ML estimates for materials that may not exist (not calculations)

tetragonal Y₂Au₃Ga₂ (space group P4/m) was studied in ML-DFT-PBEsol, where its modulus of elasticity in shear equals 38 GPa.